ML-r2SCAN predicts that Sr2CaRePt (Cm) has a stiffness coefficient c13 of 19 GPa. ML-r2SCAN predicts that V8Si (No. 139) has a stiffness coefficient c13 of 142 GPa.